Surrogate-model predictions for materials that may not exist (not calculations):

NaSH (P21/m); ML-HSE06; estimated band gap: 4.4 eV
RbMgMnCl$_6$ (C2/c); ML-r²SCAN+U+rVV10; electron effective mass: 9 m_e
Hf$_2$Ir (I4/mmm); ML-r2SCAN; resistivity at 300 K: 17 μΩ cm
ThCr2Si2-type NpFe$_2$Ge$_2$, (001) slab; an ML model of the study of adsorption in HSE06 (starting from r²SCAN's structures); adsorption energy of H by HSE06: -0.1 eV
Al8V14Zn17Ga8Fe17 (Cmmm); ML-r2SCAN; plasma frequency: 1.9 eV
MoRuIn$_8$ (Pmma); ML-r2SCAN; bulk modulus: 78 GPa
Ba$_2$CuO$_3$ (C2/c), (010) slab, from the bulk band edges; ML-r2SCAN; ionization potential: 2.5 eV
Al$_{0.5}$Ga$_{0.5}$As$_{0.625}$Sb$_{0.375}$/InSb interface, pseudomorphic on InP(001); ML-HSE06+SOC (remark: this method failed a lab check); hole barrier from the first layer into the second: -1.0 eV
C28H28N2Ni2O14 (P-1); ML-r²SCAN+rVV10; estimated band gap: 2.0 eV
Ba3ScB2As3O15 (P3m1), (11-21) surface; ML-r²SCAN+rVV10; ionization potential: 6.0 eV
LiCrMo2O8 (C2/c); ML-r²SCAN+U and HSE06; static dielectric constant: 11
CuAu(101) on a Sc-ended aluminium diboride-structured ScB$_2$(0001) substrate; ML-r²SCAN+rVV10 (remark: this method failed a lab check); work of separation: 3.6 J/m²